{"compound": "amorphous SiO₂/HfO₂ interface with 3.6×10¹⁴ cesium atoms per cm² added as an oxide layer", "method": "ML-r²SCAN", "remark": "a learned potential made the glass; this method failed a lab check; the HfO2 is largely crystalline", "threshold voltage shift [V]": -2.185}
{"compound": "amorphous SiO2/HfO2 with an oxide layer of 75% Sc and 25% Nd", "method": "ML-r²SCAN", "remark": "a learned potential made the glass; this method failed a lab check; the HfO2 is largely crystalline", "threshold voltage shift [V]": -0.256}